Surrogate-model predictions

## Cmcm LaRh(010) on Pm-3m Na3OCl(100)
ML-estimated r2SCAN+rVV10 results
remark: this method failed a lab check: work of separation
work of separation: 1.12 J/m²

## rhombohedral LaSb5O12(10-14)/cubic MgTe2(110)
ML-estimated r2SCAN+rVV10 results
work of separation: 1.36 J/m²